{"formula": "WGa", "sg": "No. 141", "case": "neutral W vacancy, in the tungsten-rich limit", "xc": "ML-DFT-r2SCAN", "E_f [eV]": 0.34}
{"formula": "Li4ScHf2N5", "sg": "P21/m", "case": "(201) surface, from the bulk band edges", "xc": "ML-DFT-r2SCAN", "ionization potential (IP) [eV]": 3.62}
{"formula": "film of Fm-3m PtIn2(111) on Fm-3m Rb2Te(111)", "xc": "ML-r2SCAN+rVV10 with HSE06 band edges", "remark": "this method failed a lab check", "electron injection barrier [eV]": 0.77}
{"formula": "AgCuGa2O4", "sg": "P-6m2", "case": "Mg on Cu's site, in the growth that favours it most", "xc": "ML-r2SCAN with HSE06 band edges", "remark": "further charges may be stable", "E_form (E_F at midgap) [eV]": 2.27}
{"formula": "CoSbSe3", "sg": "No. 62", "xc": "ML-r2SCAN+rVV10", "unscreened plasma frequency [eV]": 0.72}
{"formula": "single-layer h-BN in contact with Tl(0001)", "xc": "ML-r2SCAN+rVV10 with HSE06 band edges", "remark": "this method failed a lab check", "electron injection barrier [eV]": 2.17}
{"formula": "PrAsO4", "sg": "I41/a", "xc": "ML-DFT-r2SCAN", "clamped-ion permittivity ε_∞ computed with the r2SCAN functional": 3.71}
{"formula": "LaCu2Sc(111) surface", "sg": "No. 225", "xc": "ML-DFT-r2SCAN", "specific surface energy [J m-2]": 1.06}